ML-r2SCAN predicts that Si0.56La0.24Y0.16Ti0.04O0.976N0.549 glass (remark: a learned potential made the glass) has a predicted band gap including tail states of 2.77 eV.
ML-HSE06 predicts that Ga55S45 glass (remark: a learned potential made the glass) has a predicted bandgap without tail states of 2.59 eV.